# Neural-network predictions for materials that may not exist (not calculations)

* Hf3PtC (space group Imma): ML-r2SCAN permittivity at 633 nm (ε1) 3.3
* CaCu4Ru (space group #216): ML-r2SCAN reflectance (633 nm) 64.0 %
* Mg14NiCuO16 (space group #47): ML-r2SCAN mean field temperature 325 K
* Sr2CoRuO5 (space group #36): ML-r2SCAN shifted to the HSE06 gap efficiency of an ideal solar cell 0.5 μm thick by direct absorption 15.4 %
* hexagonal La(0001) contact to cubic BaSnO3(110), coincidence cell 2: ML-r2SCAN+rVV10 with HSE06 band edges (remark: this method failed a lab check) hole barrier 3.36 eV
* La4O4Se3 (space group #38): ML-r2SCAN longitudinal sound speed 4.43 km/s
* La-terminated La2SiO5(010) (X1 oxyorthosilicate structure)/CuAu(101) interface: ML-r2SCAN+rVV10 (remark: this method failed a lab check) work of adhesion (at most twice the metal's surface energy) 0.85 J/m²
* LiGeTe2 (space group R-3m): ML-r2SCAN+rVV10 Poisson ratio 0.255
* TiGdCu2Si4 (space group #99): ML-r2SCAN Poisson ratio 0.222
* Nb2Se3O11 (space group #18): ML-r2SCAN gap slope with pressure -19 meV/GPa
* SrBeGeO4 (space group I-4): ML-r2SCAN + SOC valence spin splitting 1.25 meV
* K6Ti2SnO9 (space group #64): ML-r2SCAN strongest infrared line 705 cm-1
* trigonal SrGeTeO6(11-20) covered by tetragonal Ga2AsP(001) [zincblende (100)]: ML-r2SCAN+rVV10 shortest distance across 1.83 Å
* RbNa2UF6 (space group R3): ML-r2SCAN+U electron mass (along c) 0.58 m_e
* K2Re3S13 (space group P31m): ML-vdW-DF3-opt2 net magnetic moment 0.000 μB/atom
* Sr3CaTi4Al8O24 (space group P-1): ML-r2SCAN shifted to the HSE06 gap birefringence at long wavelengths 0.056